Surrogate-model predictions for real and hypothetical materials:

When YCu2Sb2O4Po2 [I4/mmm] is calculated with ML-r²SCAN+rVV10, the unscreened plasma energy of free electrons is 2.89 eV.

We ran ML-DFT-r2SCAN on ErPdGe3 [Cmmm] and found that its resistivity times mean free path is 21.6 ×10⁻¹⁶ Ω m².

When Pb4GeTe5 [Cmmm] is calculated with ML-DFT-r2SCAN, the highest polar longitudinal frequency is 132 cm-1.

When the (10-2) surface of Si4H4N4O2Zn [P21/c] is calculated with ML-r²SCAN+rVV10, the filled surface states above valence top is 0.74 eV.

We ran ML-r²SCAN+rVV10 on Ag2InAlSb4 [I-4] and found that its mean phonon frequency is 126 cm-1.

When Ca2GaF7 [Pnma] is calculated with ML-DD-r²SCANH with spin-orbit coupling, the excess of the least direct gap over the band gap by DD-r2SCANH is 0.004 eV.

We ran ML-DFT-r2SCAN on Mn6Cu7Sn2Rh11 [Pc] and found that its resistivity times mean free path along best axis is 14.1 ×10⁻¹⁶ Ω m².

We ran ML-DFT-r2SCAN on a neutral Al vacancy in Y2Co2Al [Immm] (Al-rich) and found that its change of net moment is 0.02 μB.